In place of calculations or measurements, all entries below give a machine-learned model's estimate of what the named method would yield. Some random noise has been added.

Modelling the Cr_i defect with a single vanadium interstitial as its nearest neighbour in orthorhombic Si2N2O with ML-estimated HSE06, one finds that the binding energy (separated minus paired, all defects neutral) is about 3.3 eV.
The short answer is that the ML-estimated r2SCAN+rVV10 interfacial work of separation for an interface holding 2.0e14 Al atoms per square centimetre between Rh(111) and rutile-type IrO2(101) (remark: this method has passed no lab check, and failed one on pairs that react) is 2.6 J/m2.
For one Cr atom in an interstitial position at the interface of PdGe (MnP type) on Si(111) (remark: an idealized interface), ML-estimated r2SCAN gives the interface segregation energy (referenced to the dopant inside the semiconductor, negative if the best interface site attracts it) as about -1.6 eV.
The neutral binding energy (referenced to the two isolated neutral defects, positive if pairing is favoured) that ML-estimated HSE06 assigns to the first-neighbour pair formed by a single S atom replacing O and a single C atom replacing O in α-quartz SiO2 is about 0.69 eV.
Next is a film of TiN(001) on CrB-type VB(111) with 0.21 ML of H at the interface (remark: not checked against measurements), where ML-estimated r2SCAN puts the impurity-modified work of separation at about 0.84 J/m².
If you need the best-site segregation energy (interface minus semiconductor interior) for N occupying one Si site at an interface site in the ZrGe (FeB type)/Si(111) stack (remark: an idealized interface), ML-estimated r2SCAN gives about -4.0 eV.
In the ML-estimated r2SCAN description of an overlayer of Nb(110) on zircon-type HfSiO4(101) with H at an areal density of 13.2 nm^-2 at the buried interface (remark: not checked against measurements), the work of separation (relaxed separated slabs minus the joined interface, per unit area, with the impurity on its preferred side) is 0.7 J/m².
In the case of the W(110)/N-ended TaN(11-21) (ε-TaN structure) interface after the addition of B impurities at 5.0e14 cm⁻² (remark: not checked against measurements), the relaxed separation work (lower of the values for leaving the impurity on the film or on the substrate) from ML-estimated r2SCAN is 3.35 J/m2.
The table lists the ML-estimated r2SCAN+rVV10 interfacial work of separation for Ni(111) on ZrO2(101) (tetragonal zirconia structure) with H at 13.2 atoms per nm² where the two meet (remark: this method failed a lab check: a work of adhesion's change between two substrates) as about 0.5 J/m2.
